Surrogate-model predictions

{"compound": "diamond-cubic Ge", "system": "Mn hopping between interstitial positions, 1+ charge state", "method": "ML-predicted r²SCAN", "migration barrier [eV]": 0.33}
{"compound": "cuprite Cu₂O", "system": "Cr hopping between interstitial positions, 2+ charge state", "method": "ML-estimated r²SCAN", "migration barrier [eV]": 0.7}
{"compound": "θ-Al₂O₃", "system": "Cu hopping between interstitial positions, 2+ charge state", "method": "ML-estimated r²SCAN", "migration barrier [eV]": 0.34}
{"compound": "fluorite-type CaF₂", "system": "Sb hopping between interstitial positions, 1+ charge state", "method": "ML-predicted r²SCAN", "migration barrier [eV]": 1.03}
{"compound": "BN", "space_group": "F-43m", "system": "La migration by the vacancy mechanism, zinc-blende, on B's site, paired with a vacancy of B, charge -3", "method": "ML-predicted HSE06", "migration barrier [eV]": 4.05}
{"compound": "tetragonal SrTiO₃", "system": "Lu hopping between interstitial positions, 3+ charge state", "method": "ML-r²SCAN", "migration barrier [eV]": 1.96}
{"compound": "bixbyite In₂O₃", "system": "C–vacancy pair moving on the O sublattice, neutral charge state", "method": "ML-estimated r²SCAN", "migration barrier [eV]": 2.15}
{"compound": "ordered ferroelectric HfZrO₄", "system": "Cr hopping between interstitial positions, neutral charge state", "method": "ML-HSE06", "migration barrier [eV]": 1.7}
{"compound": "zinc-blende ZnS", "system": "As–vacancy pair moving on the S sublattice, neutral charge state", "method": "ML-predicted r²SCAN", "migration barrier [eV]": 2.25}
{"compound": "fluorite-type CoSi₂", "system": "Lu–vacancy pair moving on the Si sublattice", "method": "estimated r²SCAN", "migration barrier [eV]": 2.35}
{"compound": "diamond-cubic C", "system": "Ti hopping between interstitial positions, 2+ charge state", "method": "ML-estimated r²SCAN", "migration barrier [eV]": 2.29}
{"compound": "bulk 2H-WSe₂", "system": "Au hopping between interstitial positions, 1+ charge state", "method": "ML-estimated HSE06", "migration barrier [eV]": 0.69}
{"compound": "rutile TiO₂", "system": "Fe hopping between interstitial positions, 3+ charge state", "method": "surrogate r²SCAN", "migration barrier [eV]": 1.07}
{"compound": "3C-SiC", "system": "N hopping between interstitial positions, 1- charge state", "method": "ML-estimated HSE06", "migration barrier [eV]": 2.43}
{"compound": "zinc-blende ZnTe", "system": "O–vacancy pair moving on the Te sublattice, 2+ charge state", "method": "ML-HSE06", "migration barrier [eV]": 1.54}
{"compound": "diamond-cubic Si", "system": "Bi hopping between interstitial positions, 1+ charge state", "method": "ML-r²SCAN", "migration barrier [eV]": 1.18}
{"compound": "zinc-blende AlAs", "system": "Au hopping between interstitial positions, 1- charge state", "method": "ML-r²SCAN", "migration barrier [eV]": 0.87}
{"compound": "α-quartz GeO₂", "system": "Mo hopping between interstitial positions, 3+ charge state", "method": "ML-predicted r²SCAN", "migration barrier [eV]": 1.03}
{"compound": "hexagonal La₂O₃", "system": "P–vacancy pair moving on the O sublattice, 1+ charge state", "method": "ML-estimated r²SCAN", "migration barrier [eV]": 1.51}
{"compound": "wurtzite ZnO", "system": "Sr hopping between interstitial positions, 2+ charge state", "method": "ML-r²SCAN", "migration barrier [eV]": 0.64}
{"compound": "bixbyite Y₂O₃", "system": "S hopping between interstitial positions, 2+ charge state", "method": "ML-estimated HSE06", "migration barrier [eV]": 1.67}
{"compound": "α-quartz SiO₂", "system": "Cu hopping between interstitial positions, 1- charge state", "method": "surrogate HSE06", "migration barrier [eV]": 0.19}
{"compound": "LiTaO3", "space_group": "R3c", "system": "Cu migration by the interstitial mechanism, rhombohedral, charge 0", "method": "surrogate r²SCAN", "migration barrier [eV]": 0.71}
{"compound": "zinc-blende GaAs", "system": "Ni hopping between interstitial positions, 2+ charge state", "method": "surrogate r²SCAN", "migration barrier [eV]": 0.64}
{"compound": "rutile SnO₂", "system": "Br hopping between interstitial positions, 3+ charge state", "method": "estimated r²SCAN", "migration barrier [eV]": 1.07}
{"compound": "CdTe", "space_group": "F-43m", "system": "Re migration by the interstitial mechanism, zinc-blende, charge +1", "method": "ML-estimated r²SCAN", "migration barrier [eV]": 0.86}
{"compound": "rock-salt MgO", "system": "N hopping between interstitial positions, 3+ charge state", "method": "surrogate HSE06", "migration barrier [eV]": 1.47}